# Predictions of a model fitted to DFT for known or invented materials

Task: estimate the ML-r2SCAN result for amorphous Y₀.₆₁Si₀.₃₃Mg₀.₀₆O₀.₉₅₈N₀.₄₅₁ (remark: a learned potential made the glass).
Answer: formation energy -2.81 eV/atom

Task: estimate the ML-r2SCAN result for HfW (space group P2₁/m).
Answer: plasma frequency 4.76 eV